ML estimates for real and hypothetical materials (not simulated directly).

[ML-r2SCAN meta-GGA] SnSrCa (No. 62), (100)-oriented surface: ionization potential = 2.33 eV
[ML-r2SCAN meta-GGA] Sc5Ga4 (Pnma), (410) surface: work function φ = 3.69 eV
[ML-r2SCAN meta-GGA] Mg3TiN5 (Cmmm): K_0 = 135 GPa
[ML-HSE06 hybrid DFT] Rb3AmAg2Te2S4 (Amm2): estimated E_g = 0.04 eV